orthorhombic CsMgNpTe₃(011) in #63; ML-r2SCAN+rVV10; surface energy 0.4 J m-2
rhombohedral ordered In₁.₅Ga₀.₅S₃ in #148, zirconium atom occupying an indium lattice site, at the defect's most favorable μ limit; ML-r2SCAN with HSE06 band edges (remark: further charges may be stable); formation energy with the Fermi level at midgap -0.4 eV